Surrogate-model predictions

bixbyite In2O3, nearest-neighbour pair of substitutional Si on the In site and one Cl atom in place of a host O atom
functional: ML-HSE06
binding energy (positive if they attract) (between neutral defects): -0.07 eV

h-BN (P63/mmc), Mn at an interstitial site as a nearest neighbour of N at a site normally held by B
functional: estimated HSE06
fixed-charge binding energy (q = -1): 3.58 eV

zircon-type ZrSiO4, N_O-Li_i complex
functional: ML-HSE06
remark: shallow levels aren't counted
+5/+2 charge-state transition energy above the VBM: 0.82 eV

CaF2, Co interstitial [0], fluorite-type
functional: ML-estimated r2SCAN
migration barrier: 0.97 eV

β-Ga2O3, -1 state of P in interstitial configuration
functional: surrogate r2SCAN
energy barrier for diffusion (excluding formation): 1.09 eV

wurtzite GaN, La-on-Ga substitution with a single W atom replacing Ga as its nearest neighbour
functional: surrogate HSE06
binding energy (attraction positive) for La_Ga(0) + W_Ga(0) → La_Ga–W_Ga(0): 0.3 eV

monoclinic ZrO2 (P21/c), nearest-neighbor pair of silicon at an oxygen site and substitutional calcium on the zirconium sublattice
functional: estimated HSE06
equilibrium binding energy at the host's own trapped hole's level: 0.97 eV

AlN (P63mc), B migration by the interstitial mechanism, wurtzite, charge +1
functional: surrogate r2SCAN
migration barrier: 1.24 eV

crystalline InGaZnO4, with Ga and Zn ordered in rows, Mg on Zn's site next to interstitial O
functional: surrogate HSE06
reaction energy gain for Mg_Zn(0) + O_i(+1) → Mg_Zn–O_i(+1): 0.11 eV

4H-SiC (P63mc), F on C's site next to Mg on Si's site
functional: estimated HSE06
binding energy evaluated at the conduction band's bottom: 2.44 eV

CoSi2 (Fm-3m), Cu on the Si site paired with a Si vacancy, fluorite-type
functional: ML-estimated r2SCAN
migration energy: 1.66 eV

zinc-blende GaAs, Ni_i defect paired with As on the Ga sublattice at nearest-neighbour distance
functional: surrogate HSE06
binding energy when E_F lies at mid-gap: 0.33 eV

monoclinic HfO2 (P21/c), complex of an extra Li atom between lattice sites and the Co_i defect at nearest-neighbour separation
functional: surrogate HSE06
remark: shallow levels aren't counted
ε(0/-2) above the valence band maximum: 5.57 eV

HfZrO4 (Pc), Cu interstitial as a nearest neighbour of one Co atom in an interstitial position, an ordered alloy
functional: estimated HSE06
remark: shallow levels aren't counted
E(-1/-2) − E_VBM: 4.98 eV

rutile SnO2, nearest-neighbor pair of interstitial Li and a Na atom occupying a Sn site
functional: ML-estimated HSE06
charge-neutral pair binding energy: 3.19 eV

alpha-Al2O3 (R-3c), Ba_Al substitution next to interstitial H
functional: ML-predicted HSE06
remark: shallow levels aren't counted
ε(0/-2) above the valence band maximum: 6.14 eV